KRbV7Te2O22 [R-3m, #166] was studied in ML-r2SCAN meta-GGA, where its Young's modulus equals 61 GPa.

Within ML-r2SCAN meta-GGA, Ho3TaCoHg3Pt2 [P2/m] is found to have a volume of 20.6 Å³/atom.

La4Ta3NbIr4 [R-3m, #166] was studied in ML-r2SCAN meta-GGA (remark: probably metallic, and in good metals electrons carry most of the heat), where its minimum lattice thermal conductivity equals 0.532 W/(m K).

Sr3Mn13As3N9 [P-42m, #111] was studied in ML-r2SCAN meta-GGA, where its size of the spin polarisation at Fermi level equals 1.1 %.

La2Pd5Pt5 [Pmmm, #47] was studied in ML-r2SCAN meta-GGA, where its absorption of a small sphere in water (400 to 700 nm) equals 14.5 μm²/μm³.

Ra2Mg3Cd2Sb9As [Cmc21, #36] was studied in ML-r²SCAN+rVV10 and r²SCAN, where its hole Frohlich coupling equals 0.54.

Within ML-r2SCAN meta-GGA, Ag4(SeO4)I2 [Ama2, #40] is found to have a distance to the next valence band of 0.085 eV.

P63mc ZnO(0001)A on Pmn21 Cu2HgSiSe4(110), fit 2 was studied in ML-r²SCAN+rVV10, where its interface dipole equals 0.02 eV.

NbRuS4 [Imm2, #44] was studied in ML-r²SCAN+rVV10, where its hydrostatic bulk modulus equals 37 GPa.

Within ML-r2SCAN meta-GGA, Ba5Si5Mo2Rh3 [P63/mmc, #194] is found to have an interband ε2 (2 eV) of 14.5.

Zr3VMo8 [R3m, #160] was studied in ML-r2SCAN meta-GGA, where its universal anisotropy index equals 0.173.

Within ML-r²SCAN+U, K3Cd2Pb2F12 [Cmmm, #65] is found to have an interband ε2 (1.25 eV) of 0.163.

Within ML-r2SCAN meta-GGA, MoRh6Sb5 [Cmmm, #65] is found to have a log moment slope with log volume of 2.28.

Y7Ir2Bi2 [Imm2, #44] was studied in ML-r2SCAN meta-GGA, where its interband ε2 (0.5 eV) equals 43.2.

Mg3Sn [Pmmn, #59] was studied in ML-r2SCAN meta-GGA, where its elastic constant (C44) equals 17.8 GPa.

FrZn2TcCl8 [R-3] was studied in ML-r²SCAN+rVV10 shifted to the HSE06 gap, where its refractive index at 589 nm (along c) equals 1.95.